Machine-learning estimates for real and hypothetical materials.

Co2Ga20Ir5Rh3Y10 in P-6m2 by ML-r²SCAN -> reflectance at 633 nm 52.0 %
AgCu2O17Se2V3 in R-3 by ML-r²SCAN -> VB1–VB2 splitting in the spin channel of the VBM 0.004 eV
PbTeO3 (lead tellurite) in P21/m by ML-r²SCAN -> formation energy per atom including spin-orbit coupling -1.10 eV per atom
Mg-Mn-Ag compound Mg3MnAg4 in P4/mmm by ML-r²SCAN -> imaginary dielectric function ε2(633 nm) 11.6
ZrRu4Si2 in Pnnm, neutral Ru vacancy, Ru-rich by ML-r²SCAN -> defect formation energy (no ionic relaxation) 1.79 eV
V2CoB2 (vanadium cobalt boride) in P4/mbm by ML-r²SCAN -> modulus of elasticity in tension 479 GPa
Rb2Ni2NpS4 (rubidium nickel neptunium sulfide) in C2/m by ML-optB86b-vdW -> ρ_calc 5.35 g/cm^3
Nb-Ba-Ni compound NbBa2Ni9 in P4/mmm by ML-r²SCAN -> largest sphere-integrated spin magnetic moment 0.41 μ_B